Within ML-r2SCAN+rVV10 shifted to the HSE06 gap, BaBiBS4 (C2/m) is found to have a direct absorption coefficient at 589 nm of 0.0 per μm.
Within ML-r2SCAN+U shifted to the HSE06 gap, NaU(SO4)2 (P2/m) is found to have a direct absorption coefficient at 589 nm of 0.0 per μm.
Tl2SnPaCl8 (Pmmm) was studied in ML-r2SCAN+rVV10 shifted to the HSE06 gap, where its direct absorption coefficient at 589 nm equals 0.0 per μm.
ordered Li1.5K0.5AgH3 (P-3m1) was studied in ML-r2SCAN+rVV10 shifted to the HSE06 gap, where its direct absorption coefficient at 589 nm equals 0.0 per μm.
Within ML-r2SCAN+U shifted to the HSE06 gap, Cs2VO3 (C2/c) is found to have a direct absorption coefficient at 589 nm of 0.0 per μm.
K3InV2O8 (P-3m1) was studied in ML-r2SCAN shifted to the HSE06 gap, where its direct absorption coefficient at 589 nm equals 0.0 per μm.
KCa6ReBr6Cl10 (Ama2) was studied in ML-r2SCAN+rVV10 shifted to the HSE06 gap, where its direct absorption coefficient at 589 nm equals 0.0 per μm.
Ag2Y(CO3)(AsO4) (P21/m) was studied in ML-r2SCAN shifted to the HSE06 gap, where its direct absorption coefficient at 589 nm equals 0.0 per μm.
Within ML-r2SCAN+U shifted to the HSE06 gap, Sr4CoNbO8 (Cmmm) is found to have a direct absorption coefficient at 589 nm of 0.0 per μm.
MgTeO3 (P21) was studied in ML-r2SCAN shifted to the HSE06 gap, where its direct absorption coefficient at 589 nm equals 0.0 per μm.
Within ML-r2SCAN+rVV10 shifted to the HSE06 gap, InBr2Cl (C2) is found to have a direct absorption coefficient at 589 nm of 0.0 per μm.
Within ML-r2SCAN shifted to the HSE06 gap, Na2Ra4Mo2O11 (Amm2) is found to have a direct absorption coefficient at 589 nm of 0.0 per μm.